Calculated results with some random noise added

Compound, Case, Method, Remark, Pair binding energy (energy cost of separating the pair) for (Al_Hf–S_O)[3+] formed from Al_Hf[-] + S_O[4+] [eV]
baddeleyite-type HfO2, aluminum–sulfur complex (Al_Hf–S_O), approximate HSE, a level of Al_Hf–S_O may be missing, 4.13